{"formula": "a-Si8Te83Se9", "xc": "ML-r2SCAN+rVV10", "remark": "a learned potential made the glass", "E-modulus [GPa]": 18.0}